Machine-learning estimates, not calculations

cubic SrPd2(111)/cubic BP(111)B junction by ML-r2SCAN+rVV10 (remark: this method failed a lab check: work of separation) => work of separation 2.21 J/m²
P-6m2 ZrTe(10-10) on F-43m ZnTe(110) by ML-r2SCAN+rVV10 (remark: this method failed a lab check: work of separation) => work of separation 0.22 J/m²